Sn2Ba5O9 [I-4m2, #119] / ML-DFT (r2SCAN) / static permittivity: 22.3
SiAs2Se7 [P1, #1] / ML-r2SCAN+rVV10 and PBEsol+U / static permittivity: 9.7